# Output of a DFT surrogate for materials that may not exist (not simulated directly)

[ML-r²SCAN+rVV10] CsK2La3Te4Se8 (space group #4), at 300 K: median mean free path of heat-carrying phonons = 11.3 nm
[ML-r²SCAN+U] W(TlF4)2 (space group #15), at 300 K: median mean free path of heat-carrying phonons = 2.96 nm
[ML-r2SCAN] olivine-type lithium cobalt(II) phosphate, at 300 K: median mean free path of heat-carrying phonons = 14.5 nm
[ML-r²SCAN+rVV10] AgCd2AlSe4 (space group I-42m), at 300 K: median mean free path of heat-carrying phonons = 57 nm
[ML-r2SCAN] silver aluminium oxide (AgAlO2) (space group #166), at 300 K: median mean free path of heat-carrying phonons = 47 nm
[ML-r2SCAN] Li5CrSiP3O2 (space group P-1), at 300 K: median mean free path of heat-carrying phonons = 20.3 nm
[ML-r2SCAN] YTa(PO4)2(SeO4) (space group #56), at 300 K: median mean free path of heat-carrying phonons = 2.72 nm
[ML-r2SCAN] Ba2ZnZrTe5 (space group #36), at 300 K: median mean free path of heat-carrying phonons = 15.6 nm
[ML-r²SCAN+rVV10] dicesium disulfide (Cs2S2) (space group #71), at 300 K: median mean free path of heat-carrying phonons = 13.9 nm
[ML-r2SCAN] BaCoO3 (space group C2/m), at 300 K: median mean free path of heat-carrying phonons = 18.0 nm
[ML-r²SCAN+U] Sr2WO4S (space group P-1), at 300 K: median mean free path of heat-carrying phonons = 18.8 nm
[ML-r2SCAN] Ca4Al6CrO16 (space group I-4), at 300 K: median mean free path of heat-carrying phonons = 6.5 nm
[ML-r2SCAN] Ba3La2(CO3)5Br2 (space group #2), at 300 K: median mean free path of heat-carrying phonons = 11.5 nm
[ML-r2SCAN] C3H7N3O5 (space group #15), at 300 K: median mean free path of heat-carrying phonons = 8.2 nm
[ML-r2SCAN] PrWN3 (space group R3c), at 300 K: median mean free path of heat-carrying phonons = 20.4 nm
[ML-r2SCAN] BaSr2Cd6P6 (space group #164), at 300 K: median mean free path of heat-carrying phonons = 42 nm